Properties predicted by machine learning (not simulated directly)

amorphous (SiO₂)₀.₇₇₃(Al₂O₃)₀.₂₂₇
functional: ML-DFT (r2SCAN)
remark: a learned potential made the glass
formation energy: -2.96 eV per atom

LaScO₃/Ba₀.₅Sr₀.₅HfO₃, coherently strained to (001)-oriented SrHf₀.₇₅Ti₀.₂₅O₃
functional: an ML model of a dielectric-dependent hybrid+SOC
remark: this method failed a lab check
hole barrier from LaScO₃ into Ba₀.₅Sr₀.₅HfO₃: 0.49 eV

NiCuAg₂O₄ (#10)
functional: ML-hybrid DFT (HSE06)
predicted electronic band gap: 0.00 eV

Au₂Ru₃Hg₂Mg₄Se₁₁ (#164)
functional: ML-r2SCAN+rVV10
enthalpy of formation: -0.62 eV per atom

cubic hafnium vanadate (#205), interstitial hafnium (Hfᵢ), optimal growth conditions for forming the defect
functional: ML-r2SCAN with HSE06 band edges
remark: further charges may be stable
formation energy with the Fermi level at midgap: 0.11 eV

Bi₂Ca₂O₅ (#2)
functional: ML-DFT (r2SCAN)
remark: without LO-TO splitting
maximum zone-center phonon frequency (no LO-TO splitting): 625 1/cm

BeCd₂HgTe₄ (#26), (0 1 0) face
functional: ML-r2SCAN+rVV10
surface energy: 0.32 J/m²

Nb₇Ag₇Sb₂Au₈ (#191), (101̄1) face
functional: ML-DFT (r2SCAN)
work function φ: 4.46 eV

arsenic monoselenide (#225), arsenic–selenium anti-site defect pair, charge: 0
functional: ML-r2SCAN+rVV10
E_f (close antisite pair): 0.13 eV

Ga₄Bi₂O₉ (#18), neutral oxygen vacancy (V_{O}), μ_O at the O-rich limit
functional: ML-hybrid DFT (HSE06)
defect formation enthalpy ΔH_f: 3.89 eV

SnLiEr₃S₇ (#173), sulfur vacancy (V_{S}), optimal growth conditions for forming the defect
functional: ML-r2SCAN with HSE06 band edges
remark: further charges may be stable
formation energy with the Fermi level at midgap: 1.26 eV

amorphous (In₂O₃)₀.₃₉₄(MgO)₀.₅₄(Ga₂O₃)₀.₀₆₆
functional: ML-r2SCAN+rVV10
remark: a learned potential made the glass
formation energy: -2.13 eV per atom

AgBa₉As₅Br₄ (#29)
functional: ML-r2SCAN+rVV10
r2SCAN-BTE orientationally averaged lattice thermal conductivity at 300 K in the isotopically pure limit: 0.81 W/m-K

amorphous Mg₁₈P₁₆Te₆₆ (at.%)
functional: ML-r2SCAN+rVV10
remark: a learned potential made the glass
formation energy: -0.14 eV per atom

Ca₂LiNSe (#123)
functional: ML-DFT (r2SCAN)
enthalpy of formation: -1.38 eV per atom

Al₄B₆O₁₅ (#146), nickel-on-aluminum substitution (Ni_{Al})
functional: ML-r2SCAN with HSE06 band edges
remark: further charges may be stable
charge-state transition level (+/0) referenced to the VBM: 1.36 eV

amorphous (TiO₂)₀.₄₄(ZnO)₀.₄(ZrO₂)₀.₁₆
functional: ML-r2SCAN with HSE06's shift
remark: a learned potential made the glass; this method failed a lab check
predicted E_g (Tauc): 4.16 eV

Al₅KSb₇As (#9), temperature: 300
functional: ML-r2SCAN+rVV10
r2SCAN-BTE orientationally averaged lattice thermal conductivity at 300 K in the isotopically pure limit: 2.33 W/m-K

ML PdSe₂ on a NiAl(110) electrode
functional: ML-r2SCAN+rVV10 with HSE06 band edges
remark: this method failed a lab check
barrier height Φ_Bn: 1.02 eV

amorphous (GeO₂)₀.₉₂(HfO₂)₀.₀₈
functional: ML-DFT (r2SCAN)
remark: a learned potential made the glass
zero-frequency dielectric constant: 6.37

TaGa gate electrode on a-Al₂O₃
functional: ML-DFT (r2SCAN)
remark: a learned potential made the glass; this method failed a lab check
EWF: 4.14 eV

Zr₆CaBa₂O₆N₆ (#148), (0001) face, from the bulk band edges
functional: ML-hybrid DFT (HSE06)
VBM depth below vacuum: 2.30 eV

two-layer GeBi₂Te₄
functional: ML-r2SCAN+rVV10
remark: this method failed a lab check
work of separation: 0.314 J/m²

V₃Sb/diamond(001) interface
functional: ML-r2SCAN with HSE06 band edges
remark: this method failed a lab check
barrier height Φ_Bn: 3.74 eV